ML-DFT (r2SCAN) predicts that Pd3Sn/InAs(100) has an interface energy of 0.58 J/m².